Estimates, from a fitted model

# ML-estimated volume per atom [Å^3]; ML-estimated formation enthalpy [eV/atom]; ML-estimated modulus of compression [GPa]; ML-estimated melting point [kelvin]
AgPH₉C₆I₃: 15.67, -0.02, 9.2, 485
Au₁₂Ba₇Ge₁₂: 22.9, -0.54, 67, 1301
Na₀.₅₄K₀.₄₆Ca₃C₂O₇F₃: 12.83, -2.83, 67, 1310
Li6Ta3Tl5O13: 14.14, -2.17, 54, 1139
Sb₅Tl: 31.0, 0.01, 30.7, 601
Cl₇CuTa₃: 21.8, -1.30, 35.7, 966
O₆P₂Te: 13.94, -1.92, 35.9, 801
Ba₀.₀₂Sr₁.₉₈GeAs₂: 27.6, -0.98, 46.9, 1464
Ga₀.₃Al₁.₇O₃: 8.84, -3.30, 238, 2031
F₅H₂K₂OTi: 13.73, -2.75, 31.2, 742
Br₅KNiPd: 28.3, -0.93, 16.7, 710
K₂Ca₀.₀₄Mg₀.₉₆C₂O₆: 12.27, -2.17, 56, 1068
Al₂AsH₁₂C₄Cl₅: 14.68, -0.50, 8.1, 341
As₂F₁₇Ga₂I: 15.12, -2.26, 18.1, 457
F₂H₆MgN₂: 9.11, -1.22, 24.4, 602
Ba₀.₁₅Sm₀.₈₅Fe₂I₈: 37.9, -0.76, 13.5, 752